Surrogate-model predictions

o-HfO2 in Pca21, complex of a Sc_Hf substitution and an extra, interstitial N atom by ML-predicted HSE06 (remark: shallow levels aren't counted) => thermodynamic charge transition level (+1/0) from the valence band 2.21 eV
alpha-quartz SiO2, K_Si-Sn_Si pair by surrogate HSE06 (remark: shallow levels aren't counted) => ε(-1/-2) − E_V 3.58 eV
4H-SiC, Sb substituting for Si in the first coordination shell of Re on the Si sublattice by ML-HSE06 (remark: shallow levels aren't counted) => 0/-1 ionization level above the VBM 2.6 eV
α-Al2O3, F on the O site paired with an O_Al substitution by surrogate HSE06 (remark: shallow levels aren't counted) => +4/+3 charge-state transition energy above the VBM 0.12 eV